{"formula": "Mg₅RhPt₄(001) surface", "sg": "P4/mmm", "xc": "ML-RPBE", "energy of hydrogen adsorption with the revised Perdew–Burke–Ernzerhof (RPBE) functional [eV]": -0.47}